Machine-learning estimates for known or invented materials.

LaYNBr3 (space group C2/m, no. 12) by ML-HSE → estimated bandgap energy 3.2 eV
Pb (001) coating on LiTaO3 (11−20) (lithium niobate type) by ML-r2SCAN+rVV10 (remark: this method failed a lab check) → work of separation 0.4 J/m2
melt-quenched amorphous nickel-copper-boron (45 at.% Ni, 8 at.% Cu and 47 at.% B) by ML-r²SCAN (remark: a learned potential made the glass; the modulus is about 15% above a fully relaxed glass's) → Young's modulus 175 GPa
PdMg3Zn4 (space group Im-3m, no. 229), (110)-oriented surface by ML-r²SCAN → surface energy per unit area 0.9 J/m2
La4Sn7Pt2 (space group Amm2, no. 38), (010)-oriented surface by ML-r²SCAN → surface energy per unit area 0.9 J/m2
HgB4As4S (space group I-4, no. 82), (001)-oriented surface, from the bulk band edges by ML-r2SCAN+rVV10 → ionisation energy 5.1 eV
ZnV2TeO8 (space group P2_1/c, no. 14) by ML-HSE → estimated bandgap energy 3.7 eV
InAsHNF4 (space group P-3m1, no. 164) by ML-r2SCAN+rVV10 → formation enthalpy -1.8 eV/atom
F solute in Cu at 550 K by ML-r²SCAN → free energy of solute segregation to grain boundaries -1.0 eV
La3ScBi4Mo4O24 (space group Amm2) by ML-r²SCAN → me* 2.0 mₑ
Na4OBr2 (space group I4/mmm), (210) surface, from the bulk band edges by ML-HSE → ionisation energy 4.8 eV
NbCoB (space group Pmmn) by ML-r2SCAN+rVV10 → incompressibility 268 GPa